Estimates for ideal, clean interfaces

Crystal	Functional	Remark	Work of separation [J/m²]
orthorhombic RuB2(100)/cubic antiperovskite Ca3PN(110) stack	estimated r2SCAN+rVV10	this method failed a lab check: work of separation	1.39
MAX-phase Zr2InN(0001)/CsCl-type TiRe(100) stack	estimated r2SCAN+rVV10	-	4.92
P42/mnm MoO2(101) on I4/mcm TiSb2(112)	estimated r2SCAN+rVV10	-	2.13
P-3m1 Zr5Te6(11-20) on P6/mmm YSi2(11-20)	estimated r2SCAN+rVV10	-	1.41
Pnma PtSi(101) on Pnma CaZrO3(100)	estimated r2SCAN+rVV10	this method failed a lab check: work of separation	1.37
Pm-3n V3Sn(110) on P21/m Nb2Se3(10-1)	estimated r2SCAN+rVV10	-	2.87
hexagonal Ti2GaC(0001)/hexagonal K3Bi(0001) stack	estimated r2SCAN+rVV10	this method failed a lab check: work of separation	0.79
hexagonal La(0001)/trigonal Ag2BaS2(0001) stack	estimated r2SCAN+rVV10	this method failed a lab check: work of separation	1.87